Estimates from a network trained on simulations for real and hypothetical materials (not simulated directly)

the Fe₃C(110)/RuSb₂(010) interface was studied in ML-r2SCAN+rVV10 with HSE06 band edges (remark: this method failed a lab check), where its electron barrier height equals -0.14 eV.
the Fe(110)/YScO₃(100) interface was studied in ML-r2SCAN+rVV10 with HSE06 band edges (remark: this method failed a lab check), where its electron barrier height equals 2.19 eV.
Within ML-r2SCAN+rVV10 with HSE06 band edges, the CuAu(001)/tetragonal HfO₂(100) interface (remark: this method failed a lab check) is found to have an electron barrier height of 2.10 eV.
Within ML-r2SCAN+rVV10 with HSE06 band edges, the YGe₃(001)/AgCuS(010) interface (remark: this method failed a lab check) is found to have an electron barrier height of 0.51 eV.
Within ML-r2SCAN+rVV10 with HSE06 band edges, P6/mmm YSi2(10-10) on F-43m ZnS(100) (remark: this method failed a lab check) is found to have an electron barrier height of 1.74 eV.
Within ML-r2SCAN+rVV10 with HSE06 band edges, the Nb₆C₅(11-1)/cubic ZnS(110) interface (remark: this method failed a lab check) is found to have an electron barrier height of 1.30 eV.
the ScAl₃(111)/Sr₂Si(100) interface, lattice match 2 was studied in ML-r2SCAN+rVV10 with HSE06 band edges (remark: this method failed a lab check), where its electron barrier height equals 0.40 eV.
Within ML-r2SCAN+rVV10 with HSE06 band edges, the Pt(100)/YOF(0001) interface (remark: this method failed a lab check) is found to have an electron barrier height of 4.20 eV.
Within ML-r2SCAN+rVV10 with HSE06 band edges, the NiSi₂(111)/Sb₂S₃(100) interface (remark: this method failed a lab check) is found to have an electron barrier height of 0.44 eV.
Within ML-r2SCAN+rVV10 with HSE06 band edges, Fm-3m Cu(100) on P4/nmm SrHCl(001) (remark: this method failed a lab check) is found to have an electron barrier height of 1.90 eV.
Within ML-r2SCAN+rVV10 with HSE06 band edges, the CoGe₂(201)/CuGaS₂(101) interface (remark: this method failed a lab check) is found to have an electron barrier height of 1.20 eV.
Within ML-r2SCAN+rVV10 with HSE06 band edges, the MgAu(111)/Be₂C(111) interface, lattice match 2 (remark: this method failed a lab check) is found to have an electron barrier height of 1.27 eV.